Formula  Symmetry  Case  Theory  Ionization energy [eV]
Bi4O5I2(10-1) slab  P21  from the bulk band edges  ML-HSE  6.40
La2Te2O9(01-1) slab  P-1  from the bulk band edges  ML-r²SCAN  7.12
Cr2GeO4(100) slab  Fddd  from the bulk band edges  ML-HSE  6.20
GeOCl  Pmmn  (001) surface, from the bulk band edges  ML-HSE  7.49
MnFr3F7(100) slab  P4/mbm  from the bulk band edges  ML-r²SCAN+U  6.07
Ba5OS4(01-11) slab  R-3m  from the bulk band edges  ML-HSE  4.67
ScAgNa2Cl6(11-23) slab  R3  from the bulk band edges  ML-HSE  7.75
CaNi2O3  Immm  (101) surface, from the bulk band edges  ML-r²SCAN+U  3.50
Sr2Pb  Pnma  (101) surface, from the bulk band edges  ML-HSE  2.95
SiBCP(11-26) slab  R3m  from the bulk band edges  ML-r²SCAN  5.48
LaGeO3F(0001) slab  P-62c  from the bulk band edges  ML-HSE  7.43
ordered Mg0.5Hg0.5S(100) slab  Pmc21  from the bulk band edges  ML-r²SCAN+rVV10  6.26